Wherever a method is named below, the value is a machine-learned estimate of what it would give, not a calculation or measurement. Some random noise has been added.

The short answer is that the estimated r2SCAN relaxed adhesion energy (work per area to split the interface, minimized over which surface keeps the impurity) for the interface between silver(001) and niobium pentoxide (111) containing 6.0e14 atoms/cm² of Zr (remark: not checked against measurements) is 1.0 J/m2.
If you need the film-substrate work of separation (including relaxation, with the impurity remaining on the surface where it is more stable) for osmium(0001)/molybdenum mononitride (10-10) with 12.4 atoms/nm² of N between film and substrate (remark: this method has passed no lab check, and failed one on pairs that react), estimated r2SCAN+rVV10 gives about 1.86 J/m2.
Within estimated r2SCAN, the relaxed work of separation (cost per unit area of detaching the film, with the impurity on the more favourable face) for the interface between nickel monoaluminide (110) and TiO2-terminated strontium titanate (001) containing 8.8e14 atoms/cm² of O (remark: not checked against measurements) comes to about 1.2 J/m2.
As for the interface between copper(001) and 4H-type silicon carbide (11-20) containing O at 2.8 atoms per nm² (remark: this method failed its lab check), the relaxed work of separation with estimated r2SCAN+rVV10 comes out at about 2.8 J/m2.
With the estimated r2SCAN+rVV10 functional, the work of separation after relaxation for the CuAu(101)/diniobium carbide (01-11) boundary decorated with Ti at 7.5 atoms per nm² (remark: this method has passed no lab check, and failed one on pairs that react) works out to about 3.92 J/m2.
With the estimated r2SCAN functional, the relaxed separation work (lower of the values for leaving the impurity on the film or on the substrate) for tungsten(110) on rhodium silicide (001) with an amount of B equivalent to 0.92 ML where the two meet (remark: not checked against measurements) works out to 2.54 J/m2.
The estimated r2SCAN prediction for the relaxed work of separation of thallium(0001) deposited over 9.0 O atoms per square nanometre on palladium silicide (0001) (remark: not checked against measurements) is 1.0 J/m2.
For an interface holding 5.0 atoms of H per square nanometre between indium(101) and cobalt disilicide (110) (remark: this method has passed no lab check, and failed one on pairs that react), estimated r2SCAN+rVV10 gives the work of separation after relaxation as about 1.34 J/m2.
Modelling barium(110) in contact with magnesium oxide (001) across an interface containing 4.7e14 atoms/cm² of Cl (remark: not checked against measurements) with estimated r2SCAN, one finds that the relaxed separation work is about 0.01 J/m2.
Going by estimated r2SCAN, the work of separation after relaxation for ruthenium(0001) deposited over 7.3 Mn atoms per square nanometre on PdCoO2(01-12) (remark: not checked against measurements) should be 2.3 J/m2.
With the estimated r2SCAN functional, the impurity-modified work of separation for the interface between tantalum(110) and tetragonal zirconia-type hafnium oxide (101) containing Ti at an areal density of 4.5 nm^-2 (remark: not checked against measurements) works out to 1.42 J/m2.
This section concerns platinum(111) on rutile-type germanium dioxide (101) with 9.7e14 B atoms per square centimetre trapped beneath the film (remark: this method failed a lab check: a work of adhesion's change between two substrates), whose film-substrate work of separation (including relaxation, with the impurity remaining on the surface where it is more stable) in estimated r2SCAN+rVV10 is 2.69 J/m2.
